Estimated by a model fitted to DFT

Im-3m Ta(110) on I-42d CdSnP2(110) / ML-r2SCAN+rVV10 (remark: this method failed a lab check: work of separation) / ideal work of separation 3.11 J/m2
Nb2AlC (0001)/Nb3Ge (111) interface / ML-r2SCAN+rVV10 / ideal work of separation 4 J/m2
Pd2Si (10-10)/MgI2 (0001) interface / ML-r2SCAN+rVV10 (remark: this method failed a lab check: work of separation) / ideal work of separation 0.45 J/m2
Ge (100)/Ca3WO6 (001) interface / ML-r2SCAN+rVV10 / ideal work of separation 1.6 J/m2
PaN (111)/bcc W (111) interface / ML-r2SCAN+rVV10 / ideal work of separation 4.15 J/m2
K (111)/fcc Co (100) interface / ML-r2SCAN+rVV10 / ideal work of separation 1.11 J/m2
CuGaSe2 (110)/LaCrO3 (100) interface / ML-r2SCAN+rVV10 / ideal work of separation 1.38 J/m2
LiF (100)/Sb2Se3 (100) interface / ML-r2SCAN+rVV10 / ideal work of separation 0.19 J/m2
ZnSnSb2 (110)/ScAuSn (110) interface / ML-r2SCAN+rVV10 / ideal work of separation 1.96 J/m2
RuS2 (100)/CaS (100) interface / ML-r2SCAN+rVV10 / ideal work of separation 1.03 J/m2
Pm-3m ScPt3(100) on P63mc KSnAs(10-10) / ML-r2SCAN+rVV10 (remark: this method failed a lab check: work of separation) / ideal work of separation 1.87 J/m2
SmRh (100)/ZrB12 (100) interface / ML-r2SCAN+rVV10 / ideal work of separation 4.29 J/m2